Machine-learning estimates, not calculations

Calculations on B on Ge's site next to interstitial Cu in diamond-cubic Ge with ML-predicted HSE06 yield a binding energy, neutral complex from neutral partners of 1.13 eV.
Calculations on Si-site Br with an adjacent Si vacancy, q = +1 in silicon with surrogate HSE06 yield a migration barrier of 2.19 eV.
Calculations on In on Ca's site next to Zn on Ca's site in fluorite CaF2 with ML-predicted HSE06 yield an energy lowering upon pairing, In_Ca(+1) + Zn_Ca(+1) → In_Ca–Zn_Ca(+2) of -0.12 eV.
With ML-predicted HSE06, we obtain for Be on W's site next to Sr on W's site in 2H-WSe2 (P63/mmc) a binding energy (attraction positive) for Be_W(-2) + Sr_W(-1) → Be_W–Sr_W(-3) of 0.95 eV.
Calculations on the H_i-Li_i complex in wurtzite GaN with surrogate HSE06 yield a binding energy (positive if they attract) (H_i(-1) + Li_i(+1) → H_i–Li_i(0)) of 1.02 eV.
Calculations on Ba at a Ga site next to Te replacing an As atom in zinc-blende GaAs with ML-estimated HSE06 (remark: shallow levels aren't counted) yield a transition level above valence band (+1/0) of 0.1 eV.
Calculations on Lu substituting for Zn paired with W replacing an In atom in crystalline InGaZnO4, with Ga and Zn ordered in rows with ML-HSE06 yield a binding energy (Fermi level at mid-gap) of -0.68 eV.
Calculations on substitutional iron on the carbon sublattice beside arsenic replacing a carbon atom in C (Fd-3m) with ML-estimated HSE06 yield a fixed-charge binding energy for As_C(0) + Fe_C(-1) → As_C–Fe_C(-1) of 2.55 eV.
Calculations on an In_Zr substitution beside Ga in place of one Zr atom in monoclinic ZrO2 (P21/c) with estimated HSE06 yield a binding energy for all-neutral constituents of 1.36 eV.
Calculations on a nearest-neighbor pair of a V_N vacancy and lanthanum in place of one boron atom in h-BN (P63/mmc) with ML-HSE06 (remark: shallow levels aren't counted) yield a transition level below conduction band (0/-1) of 1.4 eV.
With ML-estimated HSE06, we obtain for the nearest-neighbour pair of Mo substituting for Al and Nb substituting for Al in rhombohedral LaAlO3 (R-3c) a complex binding energy for total charge +5 of -0.7 eV.
Calculations on Ga on O's site next to W on Ge's site in alpha-quartz GeO2 (P3121) with estimated HSE06 (remark: shallow levels aren't counted) yield a thermodynamic +3/+2 level above the valence band of 1.5 eV.
With estimated HSE06, we obtain for the Cd_Ga-Sc_Ga complex in β-Ga2O3 (remark: shallow levels aren't counted) a distance of the +1/0 level below the conduction band of 3.61 eV.
Calculations on the Ge_Si-Li_Si pair in α-quartz SiO2 with estimated HSE06 (remark: shallow levels aren't counted) yield a distance of the 0/-1 level below the conduction band of 5.55 eV.
With surrogate HSE06, we obtain for Be on the Ga site paired with Fe at a Ga site in zinc-blende GaSb (F-43m) a binding energy evaluated at mid-gap of -0.24 eV.
Calculations on vacancy-mediated Zr_C (V_C partner) [+1] in SiC (F-43m) (3C) with estimated r2SCAN yield a migration energy of 6.06 eV.
With estimated HSE06, we obtain for tin replacing a titanium atom paired with an extra, interstitial chlorine atom in anatase TiO2 a binding energy of the complex formed via Sn_Ti(0) + Cl_i(0) → Sn_Ti–Cl_i(0) of 0.01 eV.
With ML-predicted HSE06, we obtain for a complex of La on the Al site and a Ni_i interstitial in α-Al2O3 (remark: shallow levels aren't counted) a +3/+2 level relative to the VBM of 0.94 eV.
With ML-HSE06, we obtain for a complex of C substituting for Hf and Cu at a Hf site in m-HfO2 (remark: shallow levels aren't counted) a transition level below conduction band (-5/-7) of 0.11 eV.
Calculations on the Ta_Hf-Co_i pair in hafnon (HfSiO4) with surrogate HSE06 yield a E_B (neutral) of 1.19 eV.
Calculations on C on Hf's site next to Si on Hf's site in Hf0.5Zr0.5O2 in hafnia's polar orthorhombic form, with Hf and Zr in alternate (001) planes with estimated HSE06 yield a binding energy for E_F pinned at mid-gap of 1.18 eV.
With estimated HSE06, we obtain for the nearest-neighbour configuration of the S_O substitutional defect and Al at a site normally held by Mg in rock-salt MgO (remark: shallow levels aren't counted) a transition level above valence band (+3/+1) of 0.15 eV.
With estimated r2SCAN meta-GGA, we obtain for interstitial vanadium diffusion in bixbyite Sc2O3 (Ia-3) (2+ charge state) a migration barrier of 2.09 eV.
With estimated HSE06, we obtain for Sc on Y's site next to interstitial Cu in bixbyite Y2O3 an energy released by the reaction Sc_Y(0) + Cu_i(-1) → Sc_Y–Cu_i(-1) of 0.34 eV.